Rough figures, taken from calculations and perturbed at random.

With the approximate r2SCAN functional, the segregation energy (from the interior of Si) for the H interstitial at the interface between Si0.5Ge0.5 and the Si(001) substrate (0.84×10¹⁴ atoms/cm²) (remark: the alloy is an ordered stand-in) works out to about 0.00 eV.
In the case of a GeS/PdS2 van der Waals heterostructure, the electron barrier from the lower sheet into the upper from approximate r2SCAN+rVV10 with HSE06 band edges is 0.59 eV.
For reference, the approximate r2SCAN transition level above valence band (+4/+2) for the N_O–F_O pair in magnesium oxide (remark: F_O–N_O(+4) may not be converged) is about -0.9 eV.
Note that the approximate HSE06+SOC electron barrier from the first layer into the second for Cd0.1875Mg0.8125S0.0625Se0.9375/Hg0.625Cd0.375S0.875Te0.125 on InP(001) is -1.48 eV.
System: the S_P–O_P pair in gallium phosphide (remark: the host may rearrange around O_P–S_P(0)); functional: approximate HSE06; binding energy (positive if they attract) (between neutral defects): about 1.87 eV.
Evaluating the migration barrier (in all three dimensions) for vacancy-assisted diffusion of substitutional P on Si sites in 3C-silicon carbide (+1 charge state) (remark: In r2SCAN the search met a form with two or more host atoms on other elements' sites, 3.4 eV under the path's top; The program warned of excitonic_instability at the lowest form or on the highest hop, so an electronic state may not be the lowest; At the highest saddle the closed shell isn't the lowest electronic state; If the spin changes on the way, to 2 unpaired electrons, the barrier in r2SCAN could be as low as 5.68 eV; If the spin changes on the way, to 2 unpaired electrons, the barrier in HSE06 could be as low as 6.40 eV) with approximate r2SCAN gives about 6.95 eV.
If you need the migration barrier (within the (1 0 0) plane) for Ru migration by the interstitial mechanism in ZrO2 (P21/c, monoclinic, charge +1, unpaired electrons: 1), approximate HSE06 gives about 3.10 eV.
For the segregation energy (from the interior of Si) for Ga incorporated on Ge or Si sites at the boundary between the Ge layer and the underlying Si(001) (1.69×10¹⁴ atoms/cm²), the approximate r2SCAN value is about -0.51 eV.
Within the approximate r2SCAN approximation, the segregation energy per defect for the Cu Σ17(410) GB + 2 Cu vacancies (roomy site and tight site) takes the value -0.57 eV.
Note that the approximate r2SCAN segregation energy (from the interior of GaAs) for interfacial Be occupying Ga or In lattice sites in the In0.5Ga0.5P/GaAs(001) heterostructure (0.78×10¹⁴ atoms/cm²) is 0.0 eV.
